A fitted model's guesses for possibly hypothetical materials (not simulated directly):

Calculations on Y2NTe(10-17) (No. 166) with ML-DFT-PBEsol yield a surface energy σ of 0.75 J m-2.
With ML-DFT-r2SCAN, we obtain for ScZrF6 (No. 225) a plasma energy ħω_p of 1.86 eV.
Calculations on Cu6AgZn12 (No. 148) with ML-DFT-r2SCAN yield an estimated energy gap of 0.00 eV.
Calculations on Pb2Bi2O7 (No. 9) with ML-DFT-r2SCAN yield a shear modulus of 41.6 GPa.
With ML-r²SCAN+rVV10, we obtain for a Ni3Se2 (10-11)/TaIrTe4 (001) stack (remark: this method failed a lab check) a work of interfacial separation of 0.44 J m-2.
Calculations on an In0.75Ga0.25As0.4375P0.5625/Al0.8125In0.1875As heterostructure grown on GaAs(001) with ML-HSE06 + spin-orbit coupling (remark: this method failed a lab check) yield a CBM of In0.1875Al0.8125As relative to In0.75Ga0.25As0.4375P0.5625 of 0.46 eV.
With ML-r²SCAN+rVV10 with HSE06 band edges, we obtain for Y (0001) on C (110) (diamond structure) an E_c − E_F at the interface of 4.15 eV.
Calculations on Sr5Co2N4 (No. 130) (at 300 K) with ML-DFT-r2SCAN yield an isotopically pure lattice thermal conductivity of 2.64 W/(m K).
Calculations on Vac_O⁰ in Cu3IrO5 (No. 2) (O-rich) with ML-DFT-r2SCAN yield a ΔE_f of 2.45 eV.
Calculations on BiCoTiO5 (No. 15) with ML-DFT-HSE06 yield an electronic dielectric constant of 5.85.
With ML-r²SCAN with HSE06's shift, we obtain for amorphous GeO2-WO3-ZnO-Ga2O3 (molar ratio 51.6:23.2:20:5.3) (remark: a learned potential made the glass; this method failed a lab check) an estimated band gap energy by the Tauc method of 4.40 eV.
Calculations on In(101) on CaMoO4(112) (scheelite structure) with ML-r²SCAN+rVV10 with HSE06 band edges yield an E_c − E_F at the interface of 0.54 eV.